{"formula": "monolayer SnS2 on CoSi2(110)", "xc": "ML-r2SCAN+rVV10 with HSE06 band edges", "remark": "this method failed a lab check", "electron barrier height [eV]": 0.6}
{"formula": "ML α-In2Se3 (tetrahedral In down) supported on Mo(110)", "xc": "ML-r2SCAN+rVV10 with HSE06 band edges", "remark": "this method failed a lab check", "electron barrier height [eV]": 0.5}
{"formula": "ML ZrS2 supported on RuO2(110)", "xc": "ML-r2SCAN+rVV10 with HSE06 band edges", "remark": "this method failed a lab check", "electron barrier height [eV]": 0.6}
{"formula": "monolayer GaS on AuIn2(111)", "xc": "ML-r2SCAN+rVV10 with HSE06 band edges", "remark": "this method failed a lab check", "electron barrier height [eV]": 0.6}